ML-RPBE predicts that a Nb₃Ag₂(001) slab in No. 139 has a RPBE ΔE_ads(*O) of 1.3 eV.
ML-r²SCAN predicts that the (100) surface of Pt5Ag3 in Pbam has a specific surface energy of 1.5 J m-2.
ML-r2SCAN+rVV10 predicts that CuGeSiP₃ in No. 9 has an average lattice thermal conductivity κ_L at 300 K without isotope scattering (Boltzmann transport equation, r2SCAN) of 29 W m-1 K-1.
ML-r2SCAN+rVV10 gives SbSeNO2F8 in P-1 an incompressibility of 16 GPa.
ML-r2SCAN+rVV10 with HSE06 band edges gives orthorhombic MgB₇(011) covered by Nowotny–Juza LiZnN(110) a VBM of LiZnN relative to MgB₇ of -0.5 eV.
ML-r2SCAN+rVV10 with HSE06 band edges predicts that a cubic ZrRu(100)/cubic BeS(110) Schottky contact (remark: this method failed a lab check) has a Schottky barrier to the conduction band of 1.4 eV.
ML-r2SCAN+rVV10 predicts that glassy Sn₀.₇₇Ge₀.₀₇Si₀.₀₄S₀.₁₂ (remark: a learned potential made the glass) has a density ρ of 5.5 g/cm³.
ML-r²SCAN predicts that SNiCu₅AlAs₂ in No. 160 has an incompressibility of 108 GPa.